Estimates for ideal, clean interfaces

P6/mmm SrAg₅(0001)/R-3m UO₂F₂(0001) was studied in surrogate r2SCAN+rVV10 (remark: this method failed a lab check: work of separation), where its work of interfacial separation equals 1.2 J/m^2. I4/mmm Gd₂BiO₂(001)/P4/mmm TiAl(110) was studied in surrogate r2SCAN+rVV10, where its work of interfacial separation equals 2.97 J/m^2. Fm-3m TaN(100)/Cmcm Nb₂B₃(111) was studied in surrogate r2SCAN+rVV10, where its work of interfacial separation equals 3.36 J/m^2. Fm-3m Pt(110)/Fm-3m VN(100) was studied in surrogate r2SCAN+rVV10, where its work of interfacial separation equals 2.7 J/m^2. Within surrogate r2SCAN+rVV10, Fm-3m YSb(100)/I4/mmm WSi₂(001) is found to have a work of interfacial separation of 1.71 J/m^2. Pm-3m HoTl(100)/C2/m Hf₂Te(001) was studied in surrogate r2SCAN+rVV10, where its work of interfacial separation equals 1.86 J/m^2. Within surrogate r2SCAN+rVV10, P4/mmm BaNb4O6(100) on C2/m Ni3Sn4(001) is found to have a work of interfacial separation of 2.11 J/m^2. F-43m ScPtSb(100)/Pn-3m SiC₂N₄(100) was studied in surrogate r2SCAN+rVV10, where its work of interfacial separation equals 1.81 J/m^2. P-4m2 InGaAs₂(100) [zincblende (110)]/Pbcn Rh₂S₃(010) was studied in surrogate r2SCAN+rVV10, where its work of interfacial separation equals 1.41 J/m^2. Within surrogate r2SCAN+rVV10, Ni(111) on YAlO3(001) (orthorhombic perovskite structure) (remark: this method failed a lab check: a work of adhesion's change between two substrates) is found to have a work of separation (WoS) of 1.63 J/m^2. P4/nmm TmOI(001)/P6₃mc ZnO(11-20) was studied in surrogate r2SCAN+rVV10, where its work of interfacial separation equals 0.47 J/m^2. Pm-3m Ni₃Si(100)/I-42d AgGaTe₂(110) was studied in surrogate r2SCAN+rVV10 (remark: this method failed a lab check: work of separation), where its work of interfacial separation equals 2.31 J/m^2. Within surrogate r2SCAN+rVV10, Cmmm Ta₅B₆(010)/P6₃mc AlN(11-20) (remark: this method failed a lab check: work of separation) is found to have a work of interfacial separation of 2.77 J/m^2. Cmce KO(111)/R-3c GaF₃(01-12) was studied in surrogate r2SCAN+rVV10, where its work of interfacial separation equals 0.62 J/m^2. P63/mmc Sr(0001) on Fm-3m NbN(100) was studied in surrogate r2SCAN+rVV10, where its work of interfacial separation equals 1.18 J/m^2. P6₃/mmc Ru(10-11)/P6₂22 TaGe₂(10-10) was studied in surrogate r2SCAN+rVV10, where its work of interfacial separation equals 4.59 J/m^2.